Machine-learning estimates, not calculations

ML-predicted r2SCAN+rVV10 run on Fm-3m LaH2(110) on F-43m ThNiSn(110) (remark: this method failed a lab check: work of separation) finished: work of separation = 1.35 J/m²
ML-predicted r2SCAN+rVV10 run on Tl (0001) bonded to Si-terminated La2SiO5 (010) (remark: this method failed a lab check: a work of adhesion's change between two substrates) finished: work of separation = 0.45 J/m²
ML-predicted r2SCAN+rVV10 run on Pnma ZrGe(001) on Immm RbO(011) (remark: this method failed a lab check: work of separation) finished: work of separation = 0.7 J/m²
ML-predicted r2SCAN+rVV10 run on F-43m GaN(100) on R-3m Ca2PI(10-14) finished: work of separation = 2.12 J/m²
ML-predicted r2SCAN+rVV10 run on hexagonal LaCu2 (10-11)/hexagonal MoP (10-10) stack finished: work of separation = 2.76 J/m²
ML-predicted r2SCAN+rVV10 run on tetragonal NbRu (101)/cubic Nb3Te (100) stack finished: work of separation = 3.91 J/m²
ML-predicted r2SCAN+rVV10 run on cubic PtSn2 (110)/hexagonal YCo5 (11-21) stack finished: work of separation = 2.72 J/m²
ML-predicted r2SCAN+rVV10 run on hexagonal BaAg5 (0001)/trigonal Ti2O (0001) stack finished: work of separation = 3.09 J/m²
ML-predicted r2SCAN+rVV10 run on cubic HoS (100)/cubic LiF (100) stack (remark: this method failed a lab check: work of separation) finished: work of separation = 0.64 J/m²
ML-predicted r2SCAN+rVV10 run on rhombohedral Y2C (0001)/orthorhombic Cu2GeTe3 (101) stack finished: work of separation = 2.21 J/m²
ML-predicted r2SCAN+rVV10 run on tetragonal Gd2BiO2 (001)/cubic FeS2 (100) stack (remark: this method failed a lab check: work of separation) finished: work of separation = 2.7 J/m²
ML-predicted r2SCAN+rVV10 run on hexagonal ZnO (11-20)/cubic TlCl (110) stack finished: work of separation = 0.6 J/m²
ML-predicted r2SCAN+rVV10 run on cubic RuAl (110)/trigonal SrMg2N2 (10-11) stack (remark: this method failed a lab check: work of separation) finished: work of separation = 1.36 J/m²
ML-predicted r2SCAN+rVV10 run on P21/m Ir4Si5(100) on Pnma CuSbS2(001) (remark: this method failed a lab check: work of separation) finished: work of separation = 1.5 J/m²
ML-predicted r2SCAN+rVV10 run on cubic Ir (100)/hexagonal K3Bi (10-10) stack (remark: this method failed a lab check: work of separation) finished: work of separation = 1.73 J/m²
ML-predicted r2SCAN+rVV10 run on trigonal MgAl2C2 (0001)/trigonal BaZnO2 (0001) stack finished: work of separation = 1.24 J/m²